Estimates for ideal, clean interfaces

Crystal & Theory & Remark & Ideal work of separation [J/m2] \\
\hline
C2/m TaTe2(20-1) on R-3 La4Ti3O12(0001) & ML-r2SCAN+rVV10 & this method failed a lab check: work of separation & 0.46 \\
hexagonal Lu(10-10) on a cubic YAg(111) substrate & ML-r2SCAN+rVV10 & - & 2.34 \\
Pnma Ni2Si(101) on Pnma CoB(110) & ML-r2SCAN+rVV10 & - & 4.59 \\
P63/mcm Sc5Ge3(10-10) on Pm-3m ScRh3(100) & ML-r2SCAN+rVV10 & - & 4.66 \\
I4/mmm Ca4P2O(001) on P-4m2 HgCdTe2(112) [zincblende (110)] & ML-r2SCAN+rVV10 & - & 0.47 \\
TiN(001)/CaWO4(112) & ML-r2SCAN+rVV10 & this method failed a lab check: a work of adhesion's change between two substrates & 0.75 \\
tetragonal Zr9S2(101) on an orthorhombic Zr3AlN(021) substrate & ML-r2SCAN+rVV10 & - & 3.45 \\
cubic MgAl2O4(100) on a tetragonal BiOI(001) substrate & ML-r2SCAN+rVV10 & - & 0.35 \\
tetragonal Zr2Ni(101) on a cubic HoS(100) substrate & ML-r2SCAN+rVV10 & - & 1.92 \\
Fd-3m MgIn2S4(100) on I4/mmm Sr4As2O(001) & ML-r2SCAN+rVV10 & - & 1.01 \\
Pd(111)/LiCl(110) & ML-r2SCAN+rVV10 & this method failed a lab check: a work of adhesion's change between two substrates & 0.74 \\
orthorhombic NiB(111) on a cubic HoS(100) substrate & ML-r2SCAN+rVV10 & - & 1.92 \\